Crystal & Space group & Case & Functional & Remark & Result \\
\hline
a-SiO2/a-HfO2 heterostructure with a ternary oxide interlayer of 50 cation% Rb and 50 cation% Zr & - & - & ML-r2SCAN & a learned potential made the glass; this method failed a lab check; the HfO2 is largely crystalline & ΔVT -1.15 V \\
NiSb2/β-Ga2O3(001) contact & - & - & ML-r²SCAN with HSE06 band edges & this method failed a lab check & Schottky barrier to the conduction band 1.0 eV \\
Zn15Cr3Sb4P20 & R-3m & - & ML-r²SCAN+rVV10 & - & intraband plasma frequency 1.5 eV \\
ScRuCo & Imma & (010) surface & ML-r2SCAN & - & surface energy γ 2.3 J m⁻² \\
ZrRaO3 & R-3c & - & ML-r2SCAN & without LO-TO splitting & maximum zone-center phonon frequency (no LO-TO splitting) 713 cm^-1 \\
ZnLa2SrO5 & I4/mcm & (101) face, from the bulk band edges & ML-HSE06 & - & IP 5.8 eV \\
Be4Te3Se & P-43m & Te on Be's site & ML-HSE06 & further charges may be stable & (0/-1) thermodynamic transition level above the valence band edge 1.8 eV \\
W & Im-3m & dilute Mn solute & ML-r2SCAN & - & E_sol relative to the pure solute element 0.6 eV \\